ML MoSSe (Se side down) in contact with TiSe₂; ML-r2SCAN+rVV10; unrelaxed work of separation: 0.28 J/m²
In2S3 (I41/amd), Zn on In's site, in the growth that favours it most; ML-r2SCAN with HSE06 band edges (remark: further charges may be stable); formation energy with Fermi level in mid gap: 0.92 eV
Ca2Al3Sn (R-3m); ML-r2SCAN; shear modulus: 39.9 GPa
crystalline Mo₃VN₄ deposited on amorphous Al₂O₃, with 4.5 O/nm² at the interface; ML-r2SCAN (remark: a learned potential made the glass); unrelaxed work of separation: 2.84 J/m²
Si₂₈.₂Al₄.₅La₁.₇O₆₅.₆ glass; an ML model of a learned potential; density: 2.44 g/cm³
Rb2BeO2 (P21/c); ML-HSE06; electronic permittivity: 2.56
c-BN (001) with a SrSi overlayer; ML-r2SCAN with HSE06 band edges (remark: this method failed a lab check); electron barrier: 2.77 eV
K₂CuVSe₂S₂ (C2/c, no. 15); ML-r2SCAN; formation energy: -1.12 eV/atom
Sc₃TbO₆ (R3̄, no. 148); ML-r2SCAN+U and HSE06; electronic permittivity: 3.82
ML MoSSe (Se side down) in contact with Nb (110); ML-r2SCAN+rVV10; unrelaxed work of separation: 1.68 J/m²
amorphous Ga71Sn20W9 oxide; ML-r2SCAN+rVV10 (remark: a learned potential made the glass); Young's modulus: 109 GPa
C₂₄H₁₈O₆ (P1̄, no. 2); ML-r2SCAN+rVV10; hole mass: 4.9 m_e
(112̄0)-oriented AgNb₃VS₈ surface (R3m, no. 160); ML-r2SCAN; adsorption energy of O by r2SCAN: -0.63 eV
Ho₃RhAl₃Ge₂ (P6̄2m, no. 189); ML-r2SCAN; formation energy: -0.97 eV/atom
In₀.₂₅Ga₀.₇₅P/Al₀.₃₁₂₅Ga₀.₆₈₇₅P heterojunction on a (001) InP substrate; ML-HSE06 with spin–orbit coupling (remark: this method failed a lab check); electron barrier from the first layer into the second: -0.15 eV
Ga₂SnTe (I4̄2d, no. 122); ML-r2SCAN+rVV10; mean lattice thermal conductivity with one isotope of each element at 300 K by the Boltzmann equation in r2SCAN: 9.2 W/(m K)